Values estimated by a neural network for materials that may not exist

When Rb3Pu3Tl3VF21 [P-31c] is calculated with ML-r2SCAN+U, the first-moment Debye temperature is 380 K.
We ran ML-r²SCAN on Ga2Pt2Cu3 [C2/m] and found that its Pugh ratio (K/G) is 3.77.
When SrMn3O4 [P-42m] is calculated with ML-r2SCAN+U shifted to the HSE06 gap, the direct contribution to the absorption coefficient at 589 nm is 0.1 per μm.
We ran ML-r2SCAN+U on RbMnPO4 [Cmcm] and found that its vibrational free energy F_vib at T = 600 K is -54 meV/atom.
When WRuPdAg [I-4m2] is calculated with ML-r²SCAN, the minimum unscreened plasma energy over polarizations is 3.78 eV.
We ran ML-r²SCAN on MoRh3W20 [C2/m] and found that its largest principal plasma frequency is 4.78 eV.
When As6H2Cl6O2 [P21/c] is calculated with ML-r2SCAN+rVV10 shifted to the HSE06 gap, the η_max of an ideal 0.5 μm thick solar cell (direct transitions only) is 2.7 %.
We ran ML-r²SCAN on Hf2Zr3In4 [P63/mcm] and found that its reflectance at 650 nm is 51.9 %.
We ran ML-r2SCAN+U on CrCoBi2SbO9 [P-1] and found that its estimated dE_g/d ln V is 1.29 eV.
When ScV2Te4 [Cm] is calculated with ML-r²SCAN, the Poisson ratio is 0.249.
When Ba2Rh3Cu7 [P2/m] is calculated with ML-r²SCAN, the hyperbolic window width is 0.000 eV.
We ran ML-r²SCAN on NaSrBO3 [C2/m] and found that its ZPE is 80 meV/atom.
We ran ML-r²SCAN on Sr2NiCu3 [Fmmm] and found that its volume-normalized absorption cross section of a small nanosphere in water (700–1350 nm) is 8.25 μm²/μm³.
We ran ML-r2SCAN+U on La11As12O36 [C2] and found that its single-crystal elastic constant C66 is 29.3 GPa.
We ran ML-r2SCAN+rVV10 on BaCa2Bi6TeSe2 [P-3m1] and found that its imaginary part of the interband dielectric function at 3 eV is 15.5.
When Y2P [Pnma] is calculated with ML-r²SCAN, the maximum ρλ over the transport axes is 55 ×10⁻¹⁶ Ω m².